Crystal	Symmetry	System	Theory	Remark	(+/0) donor level above the valence band [eV]
InPO4	#63	sulfur substitutional on oxygen	ML-r2SCAN with HSE06 band edges	further charges may be stable	1.05
WS2	#194	chlorine substitutional on sulfur	ML-r2SCAN+rVV10 with HSE06 band edges	further charges may be stable	1.10
LiBeN	#14	iron substitutional on beryllium	ML-r2SCAN with HSE06 band edges	further charges may be stable	1.84
NiZn7O8	#156	nitrogen substitutional on oxygen	ML-r2SCAN with HSE06 band edges	further charges may be stable	0.38
MgGa2SiN4	#121	aluminum substitutional on magnesium	ML-HSE06	further charges may be stable	4.18
Ba3RuO5	#62	oxygen vacancy	ML-DD-RSH-CAM	further charges may be stable	1.98
Bi2O2Se	C2/c	As on O's site	ML-r2SCAN+rVV10 with HSE06 band edges	further charges may be stable	1.02
CrO3	#40	zirconium substitutional on oxygen	ML-HSE06	further charges may be stable	2.64
Al2Sn(BO3)2F2	I41/amd	Mn on Sn's site	ML-HSE06	further charges may be stable	0.81
Cd4SSe3	P-43m	I on Se's site	ML-HSE06	further charges may be stable	1.64
YNbO4	C2/c	Mo on Nb's site	ML-DD-RSH-CAM	further charges may be stable	3.79
Nb2W2O11	#166	oxygen vacancy	ML-HSE06	further charges may be stable	3.34
Mg3CuO4	#47	aluminum substitutional on magnesium	ML-DD-RSH-CAM	further charges may be stable	4.23
Mg2CdSe3	Cc	interstitial Se	ML-r2SCAN+rVV10 with HSE06 band edges	further charges may be stable	0.54
HgSe	#154	indium substitutional on mercury	ML-HSE06	further charges may be stable	1.43
S2O(CN2)	#56	oxygen vacancy	ML-HSE06	further charges may be stable	0.22